Values estimated by a neural network for materials that may not exist (not simulated directly).

Calculations on the neutral Va_O defect in tetragonal Tm2O3 (thulium oxide) in I4_1/amd (O-rich regime) with ML-r²SCAN (remark: 4f moments left out) yield a change of net moment of 0.0 μB.
With ML-r²SCAN, we obtain for the neutral Va_N defect in tetragonal LaGe3Sb2AuN2 in I4/mmm (N-rich regime) a change of net moment of 0.0 μB.
With ML-r²SCAN+U, we obtain for the neutral Va_F defect in orthorhombic VGeF6 in Cccm (F-rich regime) a change of net moment of 1.0 μB.
Calculations on the neutral Va_N defect in orthorhombic BaYAlN3 in Cmcm (N-rich regime) with ML-r²SCAN yield a change of net moment of -0.1 μB.
With ML-r²SCAN, we obtain for the neutral Va_O defect in trigonal CsBiTeO6 in P312 (O-rich regime) a change of net moment of 0.0 μB.
With ML-r²SCAN+rVV10, we obtain for the neutral Va_S defect in rhombohedral Mg2ScCr3S8 in R-3m (S-rich regime) a change of net moment of 0.4 μB.
Calculations on a neutral In vacancy in Sm4Al3In9 in Pmm2 (In-rich) with ML-r²SCAN (remark: 4f moments left out) yield a change of net moment of 0.0 μB.
With ML-r²SCAN, we obtain for the neutral Va_Bi defect in monoclinic Bi2(SeO3)3 (bismuth selenite) in P2_1/c (Bi-rich regime) a change of net moment of 1.0 μB.
Calculations on the neutral Va_S defect in triclinic In4GaBiSe2S7 in P-1 (S-rich regime) with ML-r²SCAN+rVV10 yield a change of net moment of 0.0 μB.
Calculations on the neutral Va_O defect in monoclinic Lu2IrO6 in Pc (O-rich regime) with ML-r²SCAN yield a change of net moment of 0.2 μB.
Calculations on a neutral Zr vacancy in ZrPt5 in P6/mmm (Zr-rich) with ML-r²SCAN yield a change of net moment of 0.0 μB.
With ML-r²SCAN, we obtain for the neutral Va_Ru defect in orthorhombic ZrRu3O8 in Immm (Ru-rich regime) a change of net moment of 1.3 μB.
With ML-r²SCAN, we obtain for the neutral Va_Zn defect in hexagonal Pt3Zn2 in P6_3/mmc (Zn-rich regime) a change of net moment of 0.0 μB.
Calculations on a neutral La vacancy in La2BeSiO6 in Fm-3m (La-rich) with ML-r²SCAN yield a change of net moment of 1.3 μB.
With ML-r²SCAN, we obtain for the neutral Va_Te defect in monoclinic K2ZrTe3 in P2_1/c (Te-rich regime) a change of net moment of 0.0 μB.
Calculations on the neutral Va_Sc defect in rhombohedral Nd8Sc3IrSe4 in R-3m (Sc-rich regime) with ML-r²SCAN+rVV10 (remark: 4f moments left out) yield a change of net moment of 0.0 μB.
Calculations on the neutral Va_Sb defect in cubic TlSbF6 (thallium hexafluoroantimonate) in Ia-3 (Sb-rich regime) with ML-r²SCAN yield a change of net moment of 1.0 μB.
With ML-r²SCAN, we obtain for the neutral Va_O defect in rhombohedral Ba2Zr7O16 in R-3 (O-rich regime) a change of net moment of 0.0 μB.
Calculations on the neutral Va_S defect in rhombohedral WSeS (tungsten sulfoselenide) in R-3c (S-rich regime) with ML-r²SCAN+rVV10 yield a change of net moment of 0.0 μB.
With ML-r²SCAN, we obtain for a neutral Ba vacancy in BaMgSn in Pnma (Ba-rich) a change of net moment of 0.0 μB.
With ML-r²SCAN, we obtain for a neutral O vacancy in MgS2O7 in P21/c (O-rich) a change of net moment of 0.0 μB.
With ML-r²SCAN, we obtain for the neutral Va_Al defect in cubic Au2HfAl in Fm-3m (Al-rich regime) a change of net moment of 0.0 μB.
Calculations on a neutral Be vacancy in Be2Ge5 in P63/mmc (Be-rich) with ML-r²SCAN yield a change of net moment of 0.0 μB.
With ML-r²SCAN, we obtain for the neutral Va_Ti defect in cubic Ba2ZrTiO6 in Fm-3m (Ti-rich regime) a change of net moment of 1.2 μB.